Output of a DFT surrogate for known or invented materials (not first-principles results).

Within ML-r2SCAN+rVV10, the Cu₃Au(111)/Ti-terminated tetragonal perovskite-type PbTiO₃(100) interface (remark: this method failed a lab check) is found to have a work of separation of 1.05 J/m². the Ir(111)/MnP-type NiGe(111) interface was studied in ML-r2SCAN+rVV10 (remark: this method failed a lab check), where its work of separation equals 3.52 J/m². Au(001) on GeO2(110) (rutile structure) was studied in ML-r2SCAN+rVV10 (remark: this method failed a lab check), where its work of separation equals 0.89 J/m². the Al(001)/Co2Si-type Ni₂Si(100) interface was studied in ML-r2SCAN+rVV10 (remark: this method failed a lab check), where its work of separation equals 3.30 J/m². the K(110)/rock salt-type LiF(001) interface was studied in ML-r2SCAN+rVV10 (remark: this method failed a lab check), where its work of separation equals 0.19 J/m². the NiAl(110)/V-terminated cubic perovskite-type SrVO₃(001) interface was studied in ML-r2SCAN+rVV10 (remark: this method failed a lab check), where its work of separation equals 1.62 J/m². Au(001) on LaScO3(001) (orthorhombic perovskite structure) was studied in ML-r2SCAN+rVV10 (remark: this method failed a lab check), where its work of separation equals 1.00 J/m². Within ML-r2SCAN+rVV10, Ag(001) on BeO(11−20) (wurtzite structure) (remark: this method failed a lab check) is found to have a work of separation of 0.52 J/m². Cu(001) on IrSi(010) (MnP structure) was studied in ML-r2SCAN+rVV10 (remark: this method failed a lab check), where its work of separation equals 3.49 J/m². the La(111)/CuAl2-type Ta₂Si(101) interface was studied in ML-r2SCAN+rVV10 (remark: this method failed a lab check), where its work of separation equals 3.02 J/m². Within ML-r2SCAN+rVV10, the Au(111)/Ga-terminated 211 MAX-type Ti₂GaC(0001) interface (remark: this method failed a lab check) is found to have a work of separation of 2.54 J/m². the AgMg(110)/bixbyite-type Sc₂O₃(110) interface was studied in ML-r2SCAN+rVV10 (remark: this method failed a lab check), where its work of separation equals 1.03 J/m².